Surrogate-model predictions

compound; method; remark; ideal work of separation [J m⁻²]
hexagonal TaS2(0001)/orthorhombic CaAg(001) junction; ML-predicted r2SCAN+rVV10; -; 2.07
rhombohedral MoB2(10-14)/cubic ZrMo2(100) junction; ML-predicted r2SCAN+rVV10; -; 3.99
Ti(0001) bonded to anti-anatase-type Mo2N(101); ML-predicted r2SCAN+rVV10; this method has passed no lab check, and failed one on pairs that react; 5.63
cubic SrTl(111)/ferroelectric orthorhombic HfO2(210) junction; ML-predicted r2SCAN+rVV10; this method failed a lab check: work of separation; 1.38
AgMg(110) bonded to scheelite-type LiYF4(112); ML-predicted r2SCAN+rVV10; this method failed a lab check: a work of adhesion's change between two substrates; 0.52
monoclinic CoGe(100)/tetragonal ZnP2(001) junction; ML-predicted r2SCAN+rVV10; this method failed a lab check: work of separation; 1.68
cubic CsHgF3(100)/cubic CdTe(110) junction; ML-predicted r2SCAN+rVV10; -; 0.87
tetragonal NbP(001)/rhombohedral GeTe(11-20) junction; ML-predicted r2SCAN+rVV10; this method failed a lab check: work of separation; 2.63
fcc Au(100)/orthorhombic Y3Ge5(001) junction; ML-predicted r2SCAN+rVV10; -; 2.5
cubic BaNbO3(110)/fluorite-type PtIn2(111) junction; ML-predicted r2SCAN+rVV10; -; 0.98
Chevrel-phase Mo3Te4(11-20)/orthorhombic ScAlO3(100) junction; ML-predicted r2SCAN+rVV10; this method failed a lab check: work of separation; 0.6
cubic LaPb3(100)/cubic antiperovskite Ca3PN(110) junction; ML-predicted r2SCAN+rVV10; this method failed a lab check: work of separation; 0.77